# Predictions of a model fitted to DFT

Formula  Theory  Remark  φBn [eV]
P42/mnm IrO2(100) on Pnma LaGaO3(110)  ML-r2SCAN+rVV10 with HSE06 band edges  this method failed a lab check  2.90
Zn2SnO4(100) [Imma] [spinel (110)] contacted by WB2(0001) [P63/mmc]  ML-r2SCAN+rVV10 with HSE06 band edges  this method failed a lab check  -0.01